{"formula": "amorphous Ga0.9Zn0.1O1.45 on GaSb", "xc": "ML-r2SCAN with hybrid band edges", "remark": "a learned potential made the glass; this method failed a lab check", "ΔEc (Ga0.9Zn0.1O1.45 relative to GaSb) [eV]": 0.01}
{"formula": "amorphous Al0.6P0.4O1.9 on Si", "xc": "ML-r2SCAN with hybrid band edges", "remark": "a learned potential made the glass; this method failed a lab check", "ΔEc (Al0.6P0.4O1.9 relative to Si) [eV]": 2.72}
{"formula": "amorphous Ga0.5Hf0.5O1.5N0.17/GaN", "xc": "ML-r2SCAN with hybrid band edges", "remark": "a learned potential made the glass; this method failed a lab check", "ΔEc (Ga0.5Hf0.5O1.5N0.17 relative to GaN) [eV]": 1.26}
{"formula": "amorphous Nd0.6Ta0.4O1.16N0.5/4H-SiC", "xc": "ML-r2SCAN with hybrid band edges", "remark": "a learned potential made the glass; this method failed a lab check; 4f levels left out", "ΔEc (Nd0.6Ta0.4O1.16N0.5 relative to 4H-SiC) [eV]": -0.10}